Properties predicted by machine learning:

Compound, Functional, Remark, Electron barrier [eV]
PtIn2 on GaN(0001), ML-r2SCAN with HSE06 band edges, this method failed a lab check, 0.93
c-BN(001) covered by La2Sn5, ML-r2SCAN with HSE06 band edges, this method failed a lab check, 3.68
ZrNi2Si2 on H-terminated diamond(001), ML-r2SCAN with HSE06 band edges, this method failed a lab check, 4.86
4H-SiC(000-1) covered by LaRh3, ML-r2SCAN with HSE06 band edges, this method failed a lab check, 1.30
HfMo2 on SiGe(001), ML-r2SCAN with HSE06 band edges, this method failed a lab check, 0.48
c-BN(001) covered by Ti2Ga, ML-r2SCAN with HSE06 band edges, this method failed a lab check, 2.94
diamond(111) covered by YGe, ML-r2SCAN with HSE06 band edges, this method failed a lab check, 4.10
AlN(0001) covered by Ti3Cu4, ML-r2SCAN with HSE06 band edges, this method failed a lab check, 2.81
H-terminated diamond(100) covered by AuSn, ML-r2SCAN with HSE06 band edges, this method failed a lab check, 4.91
CdSe(0001) covered by ScZn, ML-r2SCAN with HSE06 band edges, this method failed a lab check, -0.52
LaRh2 on AlGaSb2(001), ML-r2SCAN with HSE06 band edges, this method failed a lab check, 0.26
NiAs2 on Ge(110), ML-r2SCAN with HSE06 band edges, this method failed a lab check, 0.59